TaW6Ag (space group P4/mmm), (112) slab by ML-r2SCAN -> surface energy 2.92 J/m²